Machine-learning estimates, not calculations

Within estimated HSE06, the Be_Si-Ga_N pair in beta-Si3N4 (remark: shallow levels aren't counted) is found to have a (-1/-2) level measured from the valence band maximum of 3.84 eV.
Mg replacing a Si atom beside B at a Si site in 4H-SiC was studied in surrogate HSE06 (remark: shallow levels aren't counted), where its ε(0/-1) − E_V equals 0.7 eV.
Within estimated HSE06, a complex of F on the O site and a Na_i interstitial in monoclinic HfO2 (remark: shallow levels aren't counted) is found to have a ε(+2/0) referenced to the valence band edge of 5.08 eV.
An interstitial Co atom paired with one Ni atom in an interstitial position at nearest-neighbour distance in silicon was studied in surrogate HSE06 (remark: shallow levels aren't counted), where its transition level above valence band (+1/0) equals 1.02 eV.